ML estimates for possibly hypothetical materials (not simulated directly).

We ran ML-r2SCAN+rVV10 shifted to the HSE06 gap on Se19H15CoAsO3 (space group #2) and found that its refractive index at long wavelengths is 2.34.